Surrogate-model predictions

According to ML-r²SCAN+rVV10, titanium monosilicide (210)/GeAsSe (001) (remark: this method failed a lab check: work of separation) has a work of separation of 0.92 J/m². According to ML-r²SCAN+rVV10, niobium (110)/rubidium calcium fluoride (110) (remark: this method failed a lab check: work of separation) has a work of separation of 0.91 J/m². According to ML-r²SCAN+rVV10, Pt(001) on Ca-ended CaTiO3(010) (orthorhombic perovskite structure) (remark: this method failed a lab check: a work of adhesion's change between two substrates) has a work of separation of 1.28 J/m². At the ML-r²SCAN+rVV10 level, P63/mcm Ta5N6(0001) on Cmcm InBr(010) (remark: this method failed a lab check: work of separation) shows a work of separation of 1.49 J/m².